A fitted model's guesses (not calculations):

* Sr2ZnBi2 in Cmc21, (010) surface: ML-r²SCAN+rVV10 ionization potential (IP) 3.06 eV
* SmAg(C2O4)(SO4)·2H2O in P21/c: ML-r²SCAN+rVV10 hole effective mass 12.4 mₑ
* orthorhombic MgGa2SiAs4(210) surface in Pmn21: ML-r²SCAN+rVV10 surface energy γ 0.77 J/m^2
* Fm-3m K2PtCl6(100) on I-42d CuInS2(103): ML-r²SCAN+rVV10 (remark: this method failed a lab check) interfacial work of separation 0.29 J/m^2
* monoclinic AlGa3Si3N8 in Cc, at 300 K: ML-DFT-r2SCAN lattice contribution to thermal conductivity in the isotopically pure limit 88 W m⁻¹ K⁻¹
* SiGe (Ge content 46.875%)/Si0.71875Ge0.21875Sn0.0625 heterojunction, strained to Ge (001): ML-HSE06 with spin–orbit coupling (remark: this method failed a lab check) conduction band step from Si0.53125Ge0.46875 to Si0.71875Ge0.21875Sn0.0625 -0.09 eV
* BaZrO3(100) [Pm-3m]/CsBr(100) [Pm-3m]: ML-r²SCAN+rVV10 with HSE06 band edges valence band step from CsBr to BaZrO3 0.37 eV
* orthorhombic AlGaB4N6 in Cmm2, N on the Al site: ML-DD-RSH-CAM (remark: further charges may be stable) acceptor ionization energy (0/−1) 3.31 eV